Estimates, from a fitted model

# ML-estimated band gap E_g [eV]; ML-estimated formation enthalpy [eV/atom]; ML-estimated thermal conductivity [W/m·K]; ML-estimated bulk modulus [gigapascals]
HgCr₁.₈Fe₀.₂Se₄ = 0.69 -0.57 1.5 74
Ge₀.₉₅Fe₀.₀₅Te = 0.66 -0.19 1.7 37
Mg₂P₂Se₇ = 2.3 -0.64 2.2 29
LaS₆Ta₂Tl (P2₁/c, No. 14) = 0.66 -1.4 1.2 54
NbSnIr₀.₈₅Rh₀.₁₅ = 0.8 -0.54 6.6 170
Bi₂SrTe₄ = 0.33 -0.63 0.9 36
CsZnFeTe₂.₅S₀.₅ = 0.9 -0.70 0.9 22
CdRbS₃Yb = 2.7 -1.6 1.6 35